Q: What does ML-GW (G0W0 from r2SCAN) give for MgAl2SnSb4 (I-4)?
A: The predicted energy gap is 1.23 eV.